Compound, Symmetry, Case, Functional, Remark, Result
Y2Rh2Zn, Immm, -, ML-r2SCAN meta-GGA, -, predicted band gap 0.00 eV
Zr3O, R-3c, (10-11) surface, ML-r2SCAN meta-GGA, -, work function 3.04 eV
Ta₂PtAl₃, P6₃/mmc, -, ML-r2SCAN meta-GGA, -, shear modulus 124 GPa
interface between LaSn₃ and β-Ga₂O₃(001), -, -, ML-r2SCAN with HSE06 band edges, this method failed a lab check, electron barrier 0.16 eV
Pt2Ga3Te, P-3m1, -, ML-r2SCAN+D4, -, formation energy -0.50 eV/atom
K₃CoF₆ (tripotassium hexafluorocobaltate), I4/mmm, -, ML-r2SCAN+U, -, formation energy -2.76 eV/atom
ZnAu2GeS4, I-4, (102) surface, ML-r2SCAN meta-GGA, -, ionization potential 5.71 eV
amorphous Si11Te89, -, -, ML-HSE06 hybrid DFT, a learned potential made the glass, predicted gap without tail states 1.28 eV
Cu₃Au(111)/GeS monolayer junction, -, -, ML-r2SCAN+rVV10, -, unrelaxed work of separation 1.00 J/m²
Ta₃Fe₃BiSb₂, P3m1, "antisite Sb on the Fe sublattice, in the growth regime where the defect forms most readily", ML-r2SCAN with HSE06 band edges, further charges may be stable, formation energy with Fermi level in mid gap 2.17 eV
GaTaO₄ (gallium orthotantalate), Pnc2, substitutional Mn impurity at the Ga site, "an ML model of the study of a defect (r2SCAN, against HSE06's band edges)", further charges may be stable, "defect's formation energy in mid-gap, under the growth that favours it 0.14 eV"
Pbcn W2C(101) on F-43m CdTe(110), -, -, ML-r2SCAN+rVV10, this method failed a lab check, work of separation 1.88 J/m²
amorphous SiO2/HfO2 with an oxide layer of 75% Rb and 25% Hg, -, -, ML-r2SCAN meta-GGA, a learned potential made the glass; this method failed a lab check; the HfO2 is largely crystalline, threshold shift -1.888 V
MgSe (magnesium selenide), P6₃mc, substitutional Hf impurity at the Se site, ML-DD-RSH-CAM, further charges may be stable, transition level above valence band (0/-1) 3.72 eV
RaVF₆, R3̄, -, ML-r2SCAN+U, -, formation energy -3.57 eV/atom
film of AgMg(110) on Sb₂O₃(100), -, -, ML-r2SCAN+rVV10 with HSE06 band edges, -, electron barrier 0.79 eV